At the ML-r2SCAN+rVV10 level, the NiTe2/ML BiOCl contact shows an unrelaxed work of adhesion of 0.23 J/m2.
At the ML-r2SCAN+rVV10 with HSE06 band edges level, monolayer PtTe2 on Td-WTe2 (remark: this method failed a lab check) shows an n-type SBH of 0.82 eV.
According to ML-HSE06, the (121) surface of LiMgB13C (Ima2) (from the bulk band edges) has an IP of 5.67 eV.
At the ML-r2SCAN+rVV10, quasi-harmonic to first order level, Sc1 U1 (P-6m2) shows a direction-averaged linear expansion coefficient α_L(300 K) computed with the r2SCAN functional of 9.2 ×10⁻⁶ K⁻¹.